| formula | space group | functional | result |
|---|---|---|---|
| hexagonal La₃Pd₂ZnIn₃ | P-62m, #189 | ML-r2SCAN | imaginary part of the dielectric constant due to interband transitions at 1.25 eV 39.6 |
| tetragonal Rb₂PtH₄ | I4/mmm, #139 | ML-r²SCAN shifted to the HSE06 gap+SOC | refractive index along the c axis at 589 nm 1.78 |
| triclinic C₉H₄Cl₃IO | P-1, #2 | ML-r²SCAN+rVV10 | gap to the next-higher conduction band 0.08 eV |
| monoclinic Pb₃(AsO₄)₂ | C2/c, #15 | ML-r2SCAN | normal-incidence reflectivity from ε∞ 0.119 |
| monoclinic Fe₈Ni₃GeCl₂₄ | C2/m, #12 | ML-r²SCAN+U+rVV10 | cV(298 K) 0.552 J g⁻¹ K⁻¹ |
| tetragonal Sr₂MnPd₄As₃ | P-4m2, #115 | ML-r2SCAN | electrical resistivity times electron mean free path (ρ·λ) for transport along the best axis 18.4 ×10⁻¹⁶ Ω m² |
| trigonal Sc₁₅Mn₇InRu₇Rh₂ | P3m1, #156 | ML-r2SCAN | C12 73 GPa |
| orthorhombic Ba₅P₄ | Cmce, #64 | ML-r²SCAN+rVV10 | C13 23 GPa |